Estimates, from a fitted model

ML-estimated Debye temperature [K]
CrAs$_2$, 430
Ti$_4$Ta$_2$O, 340
AgNi$_4$Yb, 320
RhAg$_3$Ni$_3$Ba$_3$O$_{10}$, 270
Mg$_{2.4}$Ca$_{0.6}$As$_{0.995}$F$_{0.995}$Te$_{0.01}$, 390
IrTa3, 330
Pt$_2$In$_7$La, 200
Li$_5$Ni$_3$N$_{0.9}$C$_{2.1}$ (No. 189), 430
CeSiC, 380
GaMg$_3$As$_3$, 300
Ce$_2$S$_3$Cu$_9$P$_7$, 310
DyGeYb, 230
Ba$_{0.88}$Sr$_{0.12}$Pb$_3$, 130
Mo$_{0.9}$W$_{0.1}$Te$_2$ (No. 31), 170
Ba$_4$In$_2$Sb$_2$P$_2$Rh, 190
Ni$_2$Sn$_4$O, 250